Estimated by a model fitted to DFT

We ran estimated r2SCAN on Ca atom at an interstitial site in the +2 charge state in zinc-blende CdTe and found that its diffusion barrier is 0.92 eV.

When migration of interstitial Sb in Y3Al5O12 (Ia-3d) (garnet, charge +1) is calculated with ML-predicted r2SCAN, the migration enthalpy is 0.76 eV.

When Mg_Ta bound to a nearest-neighbour Ta vacancy in Ta (Im-3m) (bcc) is calculated with estimated r2SCAN, the diffusion barrier is 0.82 eV.

We ran ML-predicted r2SCAN on the 0 state of the P interstitial in GaSb (zinc-blende) and found that its energy barrier for diffusion (excluding formation) is 0.51 eV.

We ran ML-r2SCAN on vacancy-assisted Ni on Hf sites (with V_Hf) with charge -2 in HfO2 (P21/c) (monoclinic) and found that its diffusion barrier is 3.36 eV.

When Ge_i [0] in SnO2 (rutile) is calculated with surrogate HSE06, the activation energy for migration is 0.67 eV.

When interstitial Pd atoms with charge 0 in GaP (F-43m) (zinc-blende) is calculated with ML-HSE06, the migration energy is 0.46 eV.

We ran ML-estimated DFT-HSE06 on vanadium migration by the interstitial mechanism in YOF (R-3m) (rhombohedral, charge +5) and found that its migration barrier is 2.27 eV.

When interstitial W carrying total charge +2 in MoS2 (P63/mmc) (bulk 2H) is calculated with ML-r2SCAN, the migration enthalpy is 1.32 eV.

When Cu on the C site paired with a C vacancy with charge -1 in C (Fd-3m) (diamond-cubic) is calculated with estimated r2SCAN, the hopping barrier for long-range diffusion is 7.87 eV.

We ran surrogate r2SCAN on Y in interstitial configuration in the +3 charge state in In0.5Ga0.5As, with In and Ga in alternate (001) planes (the real alloy is mostly random) and found that its activation energy for migration is 1.29 eV.

When the +4 state of interstitial Sn atoms in β-Si3N4 is calculated with surrogate r2SCAN, the migration barrier is 0.49 eV.